Estimated by a model fitted to DFT

We ran surrogate r2SCAN+rVV10 on CaCu5-type ThIr₅(0001)/trigonal CaCd₂Sb₂(101̄1) (remark: this method failed a lab check: work of separation) and found that its work of separation (WoS) is 2.7 J m-2. When Pm-3n W(100) on Pca21 HfO2(100) is calculated with surrogate r2SCAN+rVV10 (remark: this method failed a lab check: work of separation), the work of separation (WoS) is 2.74 J m-2. When P-3m1 SrMg2As2(0001) on Cc Cu2SiS3(010) is calculated with surrogate r2SCAN+rVV10, the work of separation (WoS) is 0.85 J m-2. We ran surrogate r2SCAN+rVV10 on fcc Pt(100)/orthorhombic AlInN₂(110) [wurtzite (10-10)] (remark: this method failed a lab check: work of separation) and found that its work of separation (WoS) is 2.91 J m-2. We ran surrogate r2SCAN+rVV10 on fcc Rh(110)/tetragonal SnO₂(110) (remark: this method failed a lab check: work of separation) and found that its work of separation (WoS) is 1.83 J m-2. We ran surrogate r2SCAN+rVV10 on orthorhombic Zr₃AlN(010)/zircon-type HfSiO₄(101) (remark: this method failed a lab check: work of separation) and found that its work of separation (WoS) is 2.25 J m-2. When cubic TiCoSb(110)/zinc-blende ZnTe(100) is calculated with surrogate r2SCAN+rVV10, the work of separation (WoS) is 1.53 J m-2. We ran surrogate r2SCAN+rVV10 on orthorhombic YGe₃(010)/cubic antiperovskite Ca₃PN(110) (remark: this method failed a lab check: work of separation) and found that its work of separation (WoS) is 1.3 J m-2. We ran surrogate r2SCAN+rVV10 on Pm-3m ThTe(110) on I4/mmm Pt2Si(100) and found that its work of separation (WoS) is 2.45 J m-2. We ran surrogate r2SCAN+rVV10 on orthorhombic PtSi(101)/MAX-phase Ti₂AlN(101̄0) and found that its work of separation (WoS) is 2.22 J m-2. We ran surrogate r2SCAN+rVV10 on Pm-3m MgPd(100) on P63/mmc Zr(0001) and found that its work of separation (WoS) is 3.81 J m-2. We ran surrogate r2SCAN+rVV10 on cubic SiC₂N₄(110)/cubic MgSe₂(110) and found that its work of separation (WoS) is 0.71 J m-2. We ran surrogate r2SCAN+rVV10 on WC-type MoP(101̄0)/trigonal CaMg₂As₂(0001) (remark: this method failed a lab check: work of separation) and found that its work of separation (WoS) is 1.14 J m-2. When a film of Zr(0001) on RuB₂(210) is calculated with surrogate r2SCAN+rVV10 (remark: this method has passed no lab check, and failed one on pairs that react), the interfacial cleavage energy is 4.66 J m-2. We ran surrogate r2SCAN+rVV10 on hexagonal WN(101̄0)/cubic SrTiO₃(100) (remark: this method failed a lab check: work of separation) and found that its work of separation (WoS) is 1.25 J m-2. When Fm-3m NdSe(100) on R-3m SrSn2As2(0001) is calculated with surrogate r2SCAN+rVV10, the work of separation (WoS) is 0.66 J m-2.